Throughout this document, values are a machine-learned model's estimates of what the named functional would produce, not calculations or measurements. Some random noise has been added.

For the binding energy (cost of moving the two defects far apart, all species neutral) for the Ga-on-Ge substitution and Fe on the Si sublattice in adjacent positions in the SiGe, ordered as zinc blende (the real alloy is random) lattice, the ML-estimated HSE06 value is 0.3 eV.
The value we adopt for the ML-estimated HSE06 overall binding energy of the vacancy-dopant cluster Zn2C2V in Ge (Fd-3m) (remark: all defects neutral) is 1.71 eV.
Within ML-estimated r2SCAN, the segregation energy (final minus initial energy as the dopant leaves the semiconductor interior for the best interface site) for an extra Ru atom between lattice sites at the interface of Si(001) with an overlayer of Rh2Ge (remark: an idealized interface) comes to -2.3 eV.
The value we adopt for the ML-estimated r2SCAN solute segregation energy (energy with the dopant at its preferred interface site less that with it in the semiconductor) of interstitial Cr at the interface of TiNi (relaxed from COD 9010010) on SiGe(110) (remark: an idealized interface) is -2.68 eV.
ML-estimated HSE06 defect-pair binding energy for SiGe containing the C interstitial and one H atom in place of a host Ge atom as nearest neighbours (remark: all defects neutral): 3.7 eV.
In ML-estimated HSE06, the incremental binding energy (separate cluster and interstitial minus the combined complex, all neutral) associated with interstitial Ag held at a single N3V defect in Si (Fd-3m) is 3.3 eV.
System: interstitial Fe sitting between the Sn film and the Ge(111) surface (remark: an idealized interface); functional: ML-estimated r2SCAN; dopant segregation energy (positive if the dopant prefers the semiconductor interior to every interface site): -2.7 eV.
Turning to Bi on the Si sublattice located at the Si(110)/Ti3Rh5 boundary (remark: an idealized interface), the ML-estimated r2SCAN dopant segregation energy amounts to -1.1 eV.
